Neural-network predictions for possibly hypothetical materials (not simulated directly):

## film of BaSrTi₂O₆ (110) [perovskite (100)] on BaZnO₂ (011̄2)
ML-r2SCAN+rVV10 with HSE06 band edges results
hole barrier from the film into the substrate: -0.29 eV

## film of SrHfO₃ (010) on PtS (101)
ML-r2SCAN+rVV10 with HSE06 band edges results
hole barrier from the film into the substrate: -1.91 eV

## film of Ar (100) on hexagonal CdS (0001)A
ML-r2SCAN+rVV10 with HSE06 band edges results
hole barrier from the film into the substrate: -4.90 eV

## film of TmNiSb (110) on trigonal Si₃N₄ (101̄0)
ML-r2SCAN+rVV10 with HSE06 band edges results
remark: 4f levels left out
hole barrier from the film into the substrate: 2.28 eV

## film of BaSe₃ (101) on Li₂O (111)
ML-r2SCAN+rVV10 with HSE06 band edges results
hole barrier from the film into the substrate: 0.64 eV

## Cmc21 Al4CO4(110) on P42/nmc HfO2(100)
ML-r2SCAN+rVV10 with HSE06 band edges results
hole barrier from the film into the substrate: 1.11 eV

## film of Zr₃GeO₈ (101) on Ge₃N₄ (101̄0)
ML-r2SCAN+rVV10 with HSE06 band edges results
hole barrier from the film into the substrate: -1.76 eV

## film of hexagonal ZnS (101̄0) [4H polytype] on La₂Zr₂O₇ (110), coincidence cell 2
ML-r2SCAN+rVV10 with HSE06 band edges results
hole barrier from the film into the substrate: 1.33 eV

## film of rhombohedral GeTe (112̄0) on K₂PtCl₄ (201)
ML-r2SCAN+rVV10 with HSE06 band edges results
hole barrier from the film into the substrate: 1.92 eV

## film of Si (100) on ScPtSb (100), coincidence cell 2
ML-r2SCAN+rVV10 with HSE06 band edges results
hole barrier from the film into the substrate: -0.65 eV

## film of MgCl₂ (0001) on Li₂AgSb (100), coincidence cell 3
ML-r2SCAN+rVV10 with HSE06 band edges results
hole barrier from the film into the substrate: -6.50 eV

## Amm2 BaTiO3(010) on Cmcm La3TaO7(100), fit 3
ML-r2SCAN+rVV10 with HSE06 band edges results
hole barrier from the film into the substrate: -1.23 eV

## Pnma YF3(101) on I4/mmm BaO2(110)
ML-r2SCAN+rVV10 with HSE06 band edges results
hole barrier from the film into the substrate: -5.04 eV

## film of Zn₃Mo₂O₉ (001) on LaCuOS (001)
ML-r2SCAN+rVV10 with HSE06 band edges results
hole barrier from the film into the substrate: -2.47 eV

## Pm-3m ScF3(110) on Fd-3m C(111)
ML-r2SCAN+rVV10 with HSE06 band edges results
hole barrier from the film into the substrate: -3.86 eV

## film of CaP (101̄0) on KI (110)
ML-r2SCAN+rVV10 with HSE06 band edges results
hole barrier from the film into the substrate: 3.25 eV